Estimated by a model fitted to DFT

| Formula | Theory | Remark | Work of separation [J/m^2] |
|---|---|---|---|
| C2/m Pt3Si(10-1) on Pbam Bi2Al4O9(010) | surrogate r2SCAN+rVV10 | this method failed a lab check: work of separation | 1.1 |
| I41/amd Mo2N(001) on P63/mmc AgAlO2(10-10) | surrogate r2SCAN+rVV10 | this method failed a lab check: work of separation | 1.8 |
| Na(100) (Im-3m)/BaNbO3(111) (Pm-3m) interface | surrogate r2SCAN+rVV10 | - | 0.9 |
| R-3m KErS2(0001) on Fm-3m Na2Se(110) | surrogate r2SCAN+rVV10 | - | 0.3 |
| Pna21 CdP2(100) on Fddd BaAu2P4(001) | surrogate r2SCAN+rVV10 | - | 1 |
| Y2C3(110) (I-43d)/Ag2SeO4(011) (Fddd) interface | surrogate r2SCAN+rVV10 | this method failed a lab check: work of separation | 3.3 |
| CuAu(110) (P4/mmm)/YPO4(100) (I41/amd) interface | surrogate r2SCAN+rVV10 | this method failed a lab check: work of separation | 0.7 |
| Ti2O(0001) (P-3m1)/CuI(100) (F-43m) interface | surrogate r2SCAN+rVV10 | this method failed a lab check: work of separation | 2.1 |
| P42/mnm TaO2(110) on P63/mmc Ho(10-11) | surrogate r2SCAN+rVV10 | - | 3.3 |
| Mo2C(010) (Pbcn)/Ag2GeO3(010) (P212121) interface | surrogate r2SCAN+rVV10 | this method failed a lab check: work of separation | 2.9 |
| Cu3TaTe4(110) (P-43m)/KDyS2(10-14) (R-3m) interface | surrogate r2SCAN+rVV10 | - | 0.5 |
| Cu2CdSnTe4(001) (I-42m)/PbTe(110) (Fm-3m) interface | surrogate r2SCAN+rVV10 | - | 0.5 |